At the ML-r²SCAN level, Sc₈RuIr₂ (C2/m, #12) shows an estimated band-gap energy of 0.00 eV.

At the ML-HSE06 level, Gd₇Sc₈FeO₁₆ (R3m, #160) shows an estimated band-gap energy of 0.00 eV.

At the ML-r²SCAN level, CaIn₂Si₂Ni₄Ru (P31m, #157) shows an estimated band-gap energy of 0.00 eV.

According to ML-r2SCAN with HSE06 band edges, interstitial Al in MgAl2O4 (Fd-3m) (remark: further charges may be stable) has a charge-state transition level (0/1-) referenced to the VBM of 6.98 eV.

At the ML-r2SCAN+rVV10 level, amorphous Si-La-B-Al-O (cation ratio Si:La:B:Al = 51:26:18:5) (remark: a learned potential made the glass) shows a formation energy per atom of -3.14 eV per atom.

According to ML-r²SCAN, PrFeC (Imma, #74) has a plasma frequency of 1.52 eV.

According to ML-r2SCAN+rVV10 with HSE06 band edges, tetragonal ZrO₂ (001) grown on cubic CdS (110) has a valence band lineup (ZrO₂ measured from CdS) of -2.00 eV.

At the ML-r²SCAN level, Sr₇Re₉S₂₅ (R3m, #160) shows an E_f of -1.20 eV per atom.

According to ML-r²SCAN, BaH₂At (Fmmm, #69) has a hole mass of 0.95 m_e.

At the ML-r2SCAN with HSE06's shift level, amorphous gallium-germanium-selenium (17 at.% Ga, 27 at.% Ge and 56 at.% Se) (remark: a learned potential made the glass; this method failed a lab check) shows an estimated Tauc gap of 1.25 eV.

At the ML-r2SCAN+rVV10 level, Y₂C₂S (C2/c, #15) shows an E_f of -1.20 eV per atom.

According to ML-r2SCAN with HSE06's shift, amorphous Zr44Sb29S27 (remark: a learned potential made the glass; this method failed a lab check) has an estimated Tauc gap of 1.92 eV.

At the ML-r²SCAN level, LiCaCoH₆ (F4̄3m, #216) shows an average LTC at 300 K excluding isotope scattering, from r2SCAN Boltzmann transport calculations of 6.4 W/m·K.

At the ML-r2SCAN+rVV10 level, hexagonal La (0001) grown on cubic Cs₂PbCl₆ (100) (remark: this method failed a lab check) shows a work of separation per unit area of 1.90 J m-2.

According to ML-r2SCAN+rVV10, amorphous Si85Mg15 oxide (remark: a learned potential made the glass) has a Young modulus of 71 GPa.

At the ML-HSE06 level, Li₂TiN₂ (P3̄m1, #164) shows a high-frequency dielectric constant of 7.94.